These calculated values have been blurred a little, so none is exact

zircon (ZrSiO4), nearest-neighbor pair of a V_O vacancy and lanthanum in place of one zirconium atom / approximate HSE06 / thermodynamic charge transition level (+2/+1) from the valence band: 0.42 eV
HfZrO4 in Pc, C on O's site next to La on Zr's site, an ordered alloy / approximate HSE06 / transition level for +1/0 relative to the VBM: 3.81 eV
hexagonal GaN, C substituting for N / approximate HSE06 / +1/0 ionization level above the VBM: -0.11 eV
wurtzite BeO in P63mc, V_Be vacancy / approximate HSE06 / +1/0 level, VBM-referenced: 1.57 eV
3C-SiC, O on C's site next to O on C's site / approximate HSE06 / location of ε(+4/+2) above the valence band edge: 0.81 eV
wurtzite ZnO, substitutional nitrogen on the oxygen sublattice / approximate HSE06 / transition level above valence band (0/-1): 1.25 eV
h-BN in P63/mmc, Al_B-B_N complex / approximate HSE06 / transition level above valence band (+2/+1): 1.46 eV
β-Si3N4, P occupying one Si site directly beside one O atom in place of a host N atom / approximate HSE06 / +2/0 thermodynamic level (from VBM): 1.6 eV
c-In2O3, nearest-neighbour pair of a vacancy on the In sublattice and Si at a site normally held by In / approximate HSE06 (remark: the host may rearrange around Si_In–v_In(+3); the host may rearrange around Si_In–v_In(+2)) / thermodynamic charge transition level (+3/+2) from the valence band: 0.44 eV
bulk 2H-MoS2, complex of a vacant Mo site and a vacant S site / approximate HSE06 (remark: v_Mo–v_S(-3) may not be converged) / transition level above valence band (-2/-3): 1.5 eV
wurtzite AlN, nearest-neighbor pair of Zn in place of one Al atom and Ga on the Al site / approximate HSE06 / transition level above valence band (+1/0): -0.04 eV
HfO2 in Pca21, Mg on Hf's site next to interstitial H / approximate HSE06 (remark: the host may rearrange around Mg_Hf–H_i(+1)) / position of the +1/-1 level above the VBM: 1.03 eV
zinc-blende GaSb in F-43m, Te on Sb's site next to a vacancy of Ga / approximate HSE06 / 0/-1 ionization level above the VBM: -0.26 eV
C-type Y2O3, 1NN complex of a single F atom replacing O with a vacancy left by a missing Y atom / approximate HSE06 (remark: the host may rearrange around F_O–v_Y(+1)) / transition level above valence band (+1/-2): 1.56 eV
α-quartz SiO2, B on Si's site next to C on Si's site / approximate HSE06 (remark: the host may rearrange around B_Si–C_Si(+1)) / transition level above valence band (+1/0): 1.17 eV
cubic Sc2O3 in Ia-3, F in place of one O atom paired with substitutional N on the O sublattice / approximate HSE06 (remark: the host may rearrange around F_O–N_O(+5)) / position of the +5/+3 level above the VBM: 1.11 eV
HfSiO4 in I41/amd, F_O-F_O complex / approximate HSE06 (remark: the host may rearrange around F_O–F_O(-2); some electrons of F_O–F_O(-4) may be the host's own) / thermodynamic -2/-4 level above the valence band: 6.92 eV
hexagonal La2O3 in P-3m1, strontium in place of one lanthanum atom / approximate HSE06 / ε(0/-1) referenced to the valence band edge: 0.98 eV
zinc-blende ZnSe, Cl on the Se site next to an extra, interstitial H atom / approximate HSE06 (remark: Cl_Se–H_i(+2) is lower with its parts further apart) / ε(+2/0) referenced to the valence band edge: 0.97 eV
β-Ga2O3, complex of a germanium atom occupying a gallium site and an O_i interstitial / approximate HSE06 / +2/+1 level, VBM-referenced: 0.86 eV
α-Al2O3, Cl on O's site next to interstitial O / approximate HSE06 / transition level for +2/+1 relative to the VBM: 0.34 eV
zinc-blende AlAs in F-43m, V_As defect paired with the Al vacancy at nearest-neighbour distance / approximate HSE06 / thermodynamic charge transition level (+1/0) from the valence band: 0.66 eV
zinc-blende InP, complex of P substituting for In and Si on the In site / approximate HSE06 / thermodynamic +2/+1 level above the valence band: 0.77 eV
diamond cubic Si in Fd-3m, Sb_Si-Te_Si complex / approximate HSE06 / +3/+2 ionization level above the VBM: -0.09 eV